Estimated by a model fitted to DFT

formula	space group	case	functional	remark	result
GaN	-	Ge on the Ga site adjacent to Te on the N site	surrogate HSE06	-	binding energy (positive if they attract) (between neutral defects) -0.57 eV
monoclinic HfO2	P21/c	Si on Hf's site next to Te on O's site	ML-estimated HSE06	-	binding energy (positive if they attract) (between neutral defects) 2.26 eV
GaP	-	Si on the Ga site adjacent to interstitial Cl	estimated HSE06	-	binding energy (positive if they attract) (Fermi level at the valence band's top) -0.17 eV
tetragonal HfSiO4	No. 141	Ga on the O site adjacent to an O-site vacancy	ML-predicted HSE06	shallow levels aren't counted	transition level above valence band (-1/-2) 5.47 eV
zinc-blende ZnSe	F-43m	In on Zn's site next to a vacancy of Zn	estimated HSE06	-	binding energy (positive if they attract) (Fermi level at the valence band's top) 0.25 eV
monoclinic ZrO2	-	Sn on the Zr site adjacent to interstitial H	ML-predicted HSE06	shallow levels aren't counted	transition level above valence band (+1/-1) 3.82 eV
Ge	-	substitutional In adjacent to interstitial C	estimated HSE06	shallow levels aren't counted	transition level above valence band (0/-1) 0.46 eV
GaAs	-	Ga antisite on the As site adjacent to Mg on the Ga site	estimated HSE06	-	binding energy (positive if they attract) (Ga_As(-1) + Mg_Ga(-1) → Ga_As–Mg_Ga(-2)) -0.32 eV
ZnO	-	B on the Zn site adjacent to C on the O site	ML-predicted HSE06	shallow levels aren't counted	transition level above valence band (+3/+1) 0.73 eV
4H-SiC	-	Ga on the Si site adjacent to In on the C site	ML-HSE06	shallow levels aren't counted	transition level below conduction band (+1/0) 2.16 eV
beta-Si3N4	-	S on the N site adjacent to a Si-site vacancy	ML-HSE06	-	binding energy (positive if they attract) (S_N(+1) + v_Si(-4) → S_N–v_Si(-3)) 4.84 eV
zincblende Si0.5Ge0.5	No. 216	interstitial F adjacent to interstitial O, ordered alloy phase	surrogate HSE06	-	binding energy (positive if they attract) (F_i(-1) + O_i(0) → F_i–O_i(-1)) 0.48 eV
Si	-	substitutional Te adjacent to interstitial Li	ML-predicted HSE06	shallow levels aren't counted	transition level above valence band (+2/+1) 0.34 eV
2H-WS2	P63/mmc	interstitial Li next to interstitial N	estimated HSE06	-	binding energy (positive if they attract) (Li_i(+1) + N_i(-1) → Li_i–N_i(0)) 1.17 eV
bixbyite In2O3	-	vacancy-mediated Ga diffusion on the In sublattice, 3- charge state	ML-estimated HSE06	-	migration barrier 2.16 eV
AlN	-	Y on the Al site adjacent to interstitial Na	estimated HSE06	shallow levels aren't counted	transition level below conduction band (+1/-1) 0.33 eV
alpha-quartz SiO2	P3221	interstitial C next to interstitial Na	ML-predicted HSE06	-	binding energy (positive if they attract) (C_i(0) + Na_i(+1) → C_i–Na_i(+1)) 0.48 eV
beta-Ga2O3	No. 12	La on the Ga site adjacent to S on the O site	ML-estimated HSE06	shallow levels aren't counted	transition level above valence band (+2/0) 1.8 eV
wurtzite BeO	No. 186	Be-site vacancy adjacent to interstitial N	ML-estimated HSE06	shallow levels aren't counted	transition level above valence band (-1/-2) 5.42 eV
rhombohedral LaAlO3	R-3c	Cu on La's site next to P on La's site	ML-estimated HSE06	shallow levels aren't counted	transition level above valence band (-2/-4) 4.37 eV
α-Al2O3	R-3c	F on O's site next to interstitial C	ML-HSE06	-	binding energy (positive if they attract) (between neutral defects) 3.99 eV
rhombohedral LiTaO3	-	interstitial Ge diffusion, 4+ charge state	surrogate HSE06	-	migration barrier 2.63 eV
ZnTe	-	Sc on the Zn site adjacent to interstitial H	ML-HSE06	-	binding energy (positive if they attract) (Sc_Zn(+1) + H_i(+1) → Sc_Zn–H_i(+2)) -0.13 eV
InP	-	Sr on the In site adjacent to an In-site vacancy	ML-estimated HSE06	-	binding energy (positive if they attract) (between neutral defects) 1.38 eV